Predictions of a model fitted to DFT for possibly hypothetical materials (not calculations).

We ran ML-DFT-r2SCAN on Ti6Zn7B4 (space group Cm) and found that its intrinsic resistivity at 300 K is 46.2 micro-ohm cm.
When TaWFeCoSn2 (space group R3m) is calculated with ML-DFT-r2SCAN, the static dielectric constant is 41.3.
We ran ML-r²SCAN and r²SCAN+rVV10 on Rb2TeSe2 (space group Cmc21) and found that its static dielectric constant is 10.1.
We ran ML-DFT-r2SCAN on the (1 0 0) surface plane of Ra2Hf3S8 (space group C2/m) and found that its surface energy γ is 0.41 J m-2.
When crystalline NbTaN2 on an amorphous ZrO2 substrate is calculated with ML-DFT-r2SCAN (remark: a learned potential made the glass), the work per unit area to separate the interface without relaxation is 2.14 J m-2.
When Y on AlN(0001) is calculated with ML-DFT-r2SCAN, the interfacial energy is 0.17 J m-2.
We ran ML-DFT-r2SCAN on Hf8U3Co2Sn3Ir6 (space group R3m) and found that its predicted E_gap is 0.00 eV.
When Mg2TaP2 (space group P-3m1) is calculated with ML-DFT-r2SCAN, the heat of formation is -0.58 eV/atom.
When SrFeBAs2O8(OH)2 (space group P3) is calculated with ML-r²SCAN+U and HSE06, the static dielectric constant is 9.6.
When K5TiVOF12 (space group Cm) is calculated with ML-DFT-r2SCAN, the conduction-band effective mass is 39 m0.
When a dilute Si solute in Hf (space group P63/mmc) is calculated with ML-DFT-r2SCAN, the solution enthalpy referenced to the pure solute element is -0.59 eV.
When NiPd3Hf4O12 (space group Im-3) is calculated with ML-DFT-r2SCAN, the effective mass of holes is 3.9 m0.
We ran ML-DFT-r2SCAN on Bi7Cu4Se12 (space group C2/m) and found that its plasma frequency ω_p is 1.54 eV.
We ran ML-HSE06 with spin–orbit coupling on the AlSb0.25P0.75/In0.5625Al0.125Ga0.3125P interface, strained to GaAs (110) (remark: this method failed a lab check) and found that its E_v(AlP0.75Sb0.25) - E_v(In0.5625Al0.125Ga0.3125P) is 0.18 eV.
When tetragonal W5Si3(110)/tetragonal TiAlN2(001) [rock salt (100)] is calculated with ML-r²SCAN+rVV10 (remark: this method failed a lab check), the interfacial work of separation is 3.06 J m-2.
We ran ML-DFT-r2SCAN on Ba7Si6SnTe3S2 (space group P4mm) (temp. 300 K) and found that its isotopically pure lattice thermal conductivity is 0.83 W/m·K.
We ran ML-r²SCAN+rVV10 on amorphous zinc tin gallium oxide (Zn0.86Sn0.08Ga0.06O1.11) (remark: a learned potential made the glass) and found that its energy of formation from the elements is -1.60 eV/atom.
When Tl4RhRu3O14 (space group Pmma) is calculated with ML-DFT-r2SCAN, the predicted E_gap is 0.00 eV.
We ran ML-DFT-r2SCAN on CaSc2CuSi5Pd5 (space group P6/mmm) and found that its predicted E_gap is 0.00 eV.
We ran an ML model of a dielectric-dependent hybrid with spin–orbit coupling on the β-Al0.75In0.5Ga0.75O3/β-AlGaO3 interface, strained to β-Al0.75Ga1.25O3 (010) (remark: this method failed a lab check) and found that its E_v(β-Al0.75In0.5Ga0.75O3) - E_v(β-AlGaO3) is 0.12 eV.
We ran ML-DFT-r2SCAN on a neutral Ag vacancy in Y2Ag3Zn (space group Pmm2) (Ag-rich) and found that its formation energy E_f is 1.02 eV.
We ran ML-r²SCAN+rVV10 with HSE06 band edges on cubic AlSb(110)/trigonal BeF2(10-11) and found that its E_v(AlSb) - E_v(BeF2) is 6.99 eV.
When Ag5Dy2O6 (space group P-31m) is calculated with ML-DFT-r2SCAN, the heat of formation is -1.56 eV/atom.
We ran ML-DFT-r2SCAN on the (0001) surface plane of Na3HoCl2O2 (space group R-3m) (remark: 4f levels left out) and found that its IP is 6.44 eV.
When Sr2Si3GeWO13 (space group P21/c) is calculated with ML-DFT-r2SCAN, the conduction-band effective mass is 7.5 m0.
When O-doped Al at 450 K is calculated with ML-DFT-r2SCAN, the intergranular segregation free energy is -0.35 eV.
We ran ML-r²SCAN with HSE06 band edges on ScGe on top of ZnO(10-10) (remark: this method failed a lab check) and found that its n-type SBH is -0.30 eV.
When cubic LiBr(100)/orthorhombic PdSe2(001) is calculated with ML-r²SCAN+rVV10 (remark: this method failed a lab check), the interfacial work of separation is 0.30 J m-2.
When BeTl2Se4 (space group I-42m) is calculated with ML-DFT-r2SCAN, the r2SCAN electronic dielectric constant is 9.2.
When Ba2SiO4 (space group Pnma) is calculated with ML-DFT-r2SCAN, the static dielectric constant is 16.8.
When SrCu5Ge2 (space group Immm) is calculated with ML-DFT-r2SCAN, the predicted E_gap is 0.00 eV.
When the Ga0.875In0.125As/Sn interface, strained to GaAs (001) is calculated with ML-HSE06 with spin–orbit coupling (remark: this method failed a lab check), the E_v(In0.125Ga0.875As) - E_v(Sn) is -0.63 eV.